{"formula": "CsK2CuO2", "sg": "I4/mmm", "xc": "ML-r2SCAN+SOC", "conduction spin splitting [meV]": 0}
{"formula": "Na2InGaSe4", "sg": "I-4", "xc": "ML-r2SCAN+rVV10", "electron mass (in the ab plane) [m_e]": 0.23}
{"formula": "Y4ScVGe2C5", "sg": "Pbam", "xc": "ML-r2SCAN meta-GGA", "states at Fermi level [per eV per atom]": 0.28}
{"formula": "ZrTi6N7(11-20) slab", "sg": "R-3", "xc": "ML-r2SCAN meta-GGA", "tensile surface stress averaged over directions [N/m]": 1.8}
{"formula": "amorphous W95Ta5 oxide", "xc": "ML-r2SCAN with HSE06's shift", "remark": "a learned potential made the glass; this method failed a lab check", "refractive index at 633 nm": 1.93}
{"formula": "Y2GaCrO6", "sg": "P21/c", "xc": "ML-r2SCAN+U shifted to the HSE06 gap", "birefringence at long wavelengths": 0.03}
{"formula": "ScFe2Mg", "sg": "P63/mmc", "xc": "ML-r2SCAN meta-GGA", "interband ε2 (1.5 eV)": 22}
{"formula": "Ni3LaAl8", "sg": "P1", "xc": "ML-r2SCAN meta-GGA", "elastic constant (C13) [GPa]": 57}